Estimated by a model fitted to DFT

film of Ag(110) on rhombohedral Al2O3(0001)
functional: surrogate r2SCAN+rVV10
remark: this method failed a lab check: work of separation
work of separation: 1.16 J/m²

film of Cu(100) on Hf3Ge2(100)
functional: surrogate r2SCAN+rVV10
work of separation: 3.25 J/m²

P-6m2 NbN(10-12) on Pm-3m TbZn(100)
functional: surrogate r2SCAN+rVV10
work of separation: 4.06 J/m²

film of tetragonal HfO2(001) on Sr3GeO(010)
functional: surrogate r2SCAN+rVV10
work of separation: 1.48 J/m²

film of PaAs(100) on InSb(100)
functional: surrogate r2SCAN+rVV10
remark: this method failed a lab check: work of separation
work of separation: 1.03 J/m²

Pm-3m BaSnO3(100) on Fm-3m LaN(100)
functional: surrogate r2SCAN+rVV10
work of separation: 1.87 J/m²

film of PtS(001) on ZnP2(001)
functional: surrogate r2SCAN+rVV10
work of separation: 1.06 J/m²

film of cubic C(110) on LuNiSb(110)
functional: surrogate r2SCAN+rVV10
work of separation: 3.16 J/m²

I4/mmm HfH2(101) on P4/nmm CuMnAs(001)
functional: surrogate r2SCAN+rVV10
work of separation: 2.56 J/m²

film of Ti3AlC2(0001) on YSi(001)
functional: surrogate r2SCAN+rVV10
work of separation: 2.71 J/m²

Pb(111) coating on C-terminated Ti3AlC(001) (antiperovskite structure)
functional: surrogate r2SCAN+rVV10
remark: this method has passed no lab check, and failed one on pairs that react
work of separation: 1.65 J/m²

I4/mcm Hf2Si(211) on Fm-3m LaBi(100)
functional: surrogate r2SCAN+rVV10
work of separation: 1.78 J/m²